{"compound": "MgRh5Zn2", "space_group": "Immm", "method": "ML-DFT-r2SCAN", "ε_2^inter(0.5 eV)": 98}
{"compound": "Zn18Ga11AgPt2", "space_group": "C2/m", "method": "ML-DFT-r2SCAN", "ε_2^inter(0.5 eV)": 150}
{"compound": "Ni₂Pd₉Bi", "space_group": "P4/mmm, no. 123", "method": "ML-DFT-r2SCAN", "ε_2^inter(0.5 eV)": 115}
{"compound": "ZrNiGe₃", "space_group": "Cmmm, no. 65", "method": "ML-DFT-r2SCAN", "ε_2^inter(0.5 eV)": 51}
{"compound": "Rh₅Ga₄Sn", "space_group": "P4/mmm, no. 123", "method": "ML-DFT-r2SCAN", "ε_2^inter(0.5 eV)": 40.9}
{"compound": "CaNi₂Sb₂", "space_group": "C2/m, no. 12", "method": "ML-DFT-r2SCAN", "ε_2^inter(0.5 eV)": 26.5}
{"compound": "K₂Y", "space_group": "Fmmm, no. 69", "method": "ML-DFT-r2SCAN", "ε_2^inter(0.5 eV)": 39.8}
{"compound": "NdPd₂Si₂", "space_group": "I4/mmm, no. 139", "method": "ML-DFT-r2SCAN", "ε_2^inter(0.5 eV)": 39.0}
{"compound": "Mg₃Nb₃Zn₂Mo₂Pt₁₀", "space_group": "P4/mmm, no. 123", "method": "ML-DFT-r2SCAN", "ε_2^inter(0.5 eV)": 68}
{"compound": "Eu₂YGeN", "space_group": "P4/mmm, no. 123", "method": "ML-DFT-r2SCAN", "ε_2^inter(0.5 eV)": 20.0}
{"compound": "Cr₃Co₃Cu₁₆Pd₁₈", "space_group": "P-1, no. 2", "method": "ML-DFT-r2SCAN", "ε_2^inter(0.5 eV)": 100}
{"compound": "Na₂CaPt₂", "space_group": "I4/mmm, no. 139", "method": "ML-DFT-r2SCAN", "ε_2^inter(0.5 eV)": 22.3}
{"compound": "Sr₂IrZn₃", "space_group": "Fmmm, no. 69", "method": "ML-DFT-r2SCAN", "ε_2^inter(0.5 eV)": 52}
{"compound": "Zr₂SiSb", "space_group": "R-3m, no. 166", "method": "ML-DFT-r2SCAN", "ε_2^inter(0.5 eV)": 10.4}
{"compound": "Sr₂Co₄GaGe₃", "space_group": "F-43m, no. 216", "method": "ML-DFT-r2SCAN", "ε_2^inter(0.5 eV)": 49}
{"compound": "YSn₂Bi₆Au₉", "space_group": "P-1, no. 2", "method": "ML-DFT-r2SCAN", "ε_2^inter(0.5 eV)": 135}